# Learned estimates of DFT results

With ML-r²SCAN, we obtain for tin dissolved at low concentration in Pd a heat of solution ΔH_sol from the pure element of -2.0 eV.
With ML-HSE06 + spin-orbit coupling, we obtain for Al0.4375Ga0.5625P0.6875Sb0.3125/Hg0.125Zn0.875S0.0625Se0.9375 on Ge(001) (remark: this method failed a lab check) a conduction band lineup (Hg0.125Zn0.875S0.0625Se0.9375 measured from Al0.4375Ga0.5625P0.6875Sb0.3125) of -0.4 eV.
Calculations on a CuAlSe2(110)/BaNiO3(11-20) stack with ML-r²SCAN+rVV10 (remark: this method failed a lab check) yield a separation work of 1.3 J m⁻².
Calculations on the (015) face of Nb12MoPd2Pt (space group Immm) with ML-r²SCAN yield a workfunction of 3.9 eV.
Calculations on GaGeTeSe glass (atomic ratio Ga:Ge:Te:Se = 9:29:30:32) with ML-r²SCAN+D3 (remark: a learned potential made the glass) yield a ΔEf of -0.1 eV atom⁻¹.
With ML-r²SCAN with HSE06 band edges, we obtain for antisite Zn on the Ge sublattice in Cu2ZnGeS4 (space group I-4) (remark: further charges may be stable) an acceptor ionization energy (0/-1) of 0.2 eV.
With an ML model of the study of adsorption in HSE06 (starting from r²SCAN's structures), we obtain for the (001) face of Pt5GaPb2 (space group I4/mcm) a DFT-HSE06 adsorption energy of atomic hydrogen of -0.5 eV.
Calculations on C6H13NO4 (space group P2/c) with ML-HSE yield an estimated VBM–CBM gap of 6.7 eV.